Estimates, from a fitted model

# ML-estimated cell parameter c [Å]
ErCuGaO4 (space group R-3m) | 16.11
CdH6C4N8 (space group I41/a) | 10.02
CrAsSe3 (space group R-3) | 22.05
Ce5Co2Br6 (space group R-3m) | 15.82
MnPt3.2Pd1.8P (space group P4/mmm) | 6.57
Er10PtCd3 (space group P63/mmc) | 7.68
LuIr2P2 (space group P4/nmm) | 7.64
KCa2Ta3O10 (space group P4/mmm) | 16.82
Rb2CuBr4(H2O)2 (space group P42/mnm) | 8.20
NaLaBP2O11 (space group P6122) | 10.05
LaCo1.683Fe0.297As2 (space group I4/mmm) | 11.12
LaIn3Pt2 (space group P6/mmm) | 4.471
LaRh3Co2 (space group P6/mmm) | 3.752
EuSi2N2O2 (space group R3c) | 9.35
SrRhP (space group P-6m2) | 7.03
Sr13Ga6N12H8 (space group P63/m) | 7.56
Yb5GdF2 (space group I4/mmm) | 10.93
Pr2Fe14Zn (space group P42/mnm) | 5.78
Fe3Pb2S2 (space group R-3m) | 12.48
Ba3B2O6 (space group R-3c) | 14.72
Ba3LiMn2O9 (space group P63/mmc) | 15.82
NaHgPO4 (space group P-421m) | 7.37
RbFe3H6S2O14 (space group R-3m) | 16.32
ZrC2Pt2 (space group I4/mmm) | 9.59